These notes report only estimates from a machine-learned model of what the named methods would give, not calculations or measurements. Some random noise has been added.

When the Cl interstitial in the interfacial region of Mo (bcc)/SiGe(001) (remark: an idealized interface) is treated with surrogate r2SCAN, the best-site segregation energy (interface minus semiconductor interior) is about -3.5 eV.
When one Ta atom in an interstitial position at the buried interface of amorphous Zr0.9Y0.1O1.95-covered Si(001) (remark: an idealized interface; a learned potential made the glass) is treated with surrogate r2SCAN, the energy of segregation (dopant at the optimal interface site minus dopant in the semiconductor) is -0.4 eV.
For the Rh2Si/SiGe(001) interface with an interstitial Sc atom (remark: an idealized interface), surrogate r2SCAN gives the segregation energy (final minus initial energy as the dopant leaves the semiconductor interior for the best interface site) as -3.0 eV.
Surrogate r2SCAN | interstitial Hf at the interface that Ge(110) forms with Er3Si5 (AlB2 type with ordered vacancies) (remark: an idealized interface) | interfacial dopant segregation energy | about -2.4 eV
For the segregation energy (negative when the best interface site is more stable than a site inside the semiconductor) for one Zn atom in an interstitial position where Rh2Sb meets Si(110) (remark: an idealized interface), the surrogate r2SCAN value is -1.58 eV.
Note that the surrogate r2SCAN segregation energy (final minus initial energy as the dopant leaves the semiconductor interior for the best interface site) for the Nb_i defect at an interface site in the GdSi/Si(110) stack (remark: an idealized interface) is about -2.1 eV.
For the interfacial segregation energy (energy at the preferred interface site, taking the semiconductor interior as zero) of In at a site normally held by Si at the junction of TiB2 and Si(111) (remark: an idealized interface), surrogate r2SCAN yields about -1.1 eV.
Surrogate r2SCAN puts the segregation energy (negative when the best interface site is more stable than a site inside the semiconductor) for interstitial Zr at the interface that Si(111) forms with Zr5Si3 (remark: an idealized interface) at about -2.9 eV.
In the surrogate r2SCAN description of Ga substituting for Si placed at the TaC-on-Si(001) interface (remark: an idealized interface), the interfacial dopant segregation energy is about -0.94 eV.
If surrogate r2SCAN is used for the TiGe2/Si(111) heterointerface hosting an interstitial Au atom (remark: an idealized interface), the resulting best-site segregation energy is -2.06 eV.
The surrogate r2SCAN minimum segregation energy (interface minus semiconductor interior, at the most favourable site) for the Pd_i defect at the Er/Si(111) interface (remark: an idealized interface) is about -2.09 eV.
When the N interstitial where Pt2Ge meets Si(001) (remark: an idealized interface) is treated with surrogate r2SCAN, the bulk-to-interface transfer energy (dopant energy at the best interface site minus that in the semiconductor) is -2.1 eV.
In the surrogate r2SCAN description of an extra Pt atom between lattice sites at the boundary between Si(111) and a film of Pd2Ge (remark: an idealized interface), the segregation energy (dopant energy at the best interface site minus that inside the semiconductor) is -1.6 eV.
At the surrogate r2SCAN level, the interface segregation energy for a single Pd interstitial at the interface that Si(110) forms with Hf5Ge3 (Mn5Si3 type) (remark: an idealized interface) is -2.7 eV.
Within the surrogate r2SCAN approximation, the segregation energy (final minus initial energy as the dopant leaves the semiconductor interior for the best interface site) for an interstitial Cr atom at the interface that Si(111) forms with VGe2 (CrSi2 type) (remark: an idealized interface) takes the value about -2.21 eV.
Using surrogate r2SCAN, we find that the segregation energy per atom (most stable interface position minus a position inside the semiconductor) for a single O interstitial where CaGe meets Si(110) (remark: an idealized interface) is -2.2 eV.
With exchange and correlation described by surrogate r2SCAN, the solute segregation energy (energy with the dopant at its preferred interface site less that with it in the semiconductor) for B on a host lattice site at the interface between ZrSi2 and Ge(001) (remark: an idealized interface) is -1.1 eV.
